Compound; Theory; Remark; Mean cationic coordination number ⟨CN⟩
amorphous Al0.67B0.33O0.75N0.5; ML-r2SCAN+rVV10; a learned potential made the glass; 3.89
amorphous 60P2O5·40Y2O3; ML-r2SCAN+rVV10; a learned potential made the glass; 5.08
amorphous Nb62Ti30Ta8 oxide; ML-r2SCAN+rVV10; a learned potential made the glass; 5.58
amorphous 40.1Al2O3·54MgO·5.8La2O3; ML-r2SCAN+rVV10; a learned potential made the glass; 4.73
amorphous 63.9SiO2·19.7Al2O3·16.3B2O3; ML-r2SCAN+rVV10; a learned potential made the glass; 3.82
amorphous 90.7WO3·9.3Nb2O5; ML-r2SCAN+rVV10; a learned potential made the glass; 5.16
amorphous 85.1SiO2·14.9Bi2O3; ML-r2SCAN+rVV10; a learned potential made the glass; 4.17
amorphous Si0.67B0.33O1.335N0.334; ML-r2SCAN+rVV10; a learned potential made the glass; 3.61
amorphous In68Mg18W8Te6 oxide; ML-r2SCAN+rVV10; a learned potential made the glass; 5.44
amorphous Si0.94Al0.06O1.047N0.615; ML-r2SCAN+rVV10; a learned potential made the glass; 3.99
amorphous 44.8ZrO2·40.2SiO2·8.6Al2O3·6.3La2O3; ML-r2SCAN+rVV10; a learned potential made the glass; 5.30
amorphous 73.9Ta2O5·26.1GeO2; ML-r2SCAN+rVV10; a learned potential made the glass; 5.41
amorphous Al70B30 oxynitride with 10% N; ML-r2SCAN+rVV10; a learned potential made the glass; 4.10
amorphous 56.8BaO·29.5HfO2·13.6La2O3; ML-r2SCAN+rVV10; a learned potential made the glass; 6.06
amorphous 72B2O3·16P2O5·12La2O3; ML-r2SCAN+rVV10; a learned potential made the glass; 3.85
amorphous 39.5ZnO·16.3In2O3·24.4GeO2·19.8HfO2; ML-r2SCAN+rVV10; a learned potential made the glass; 5.04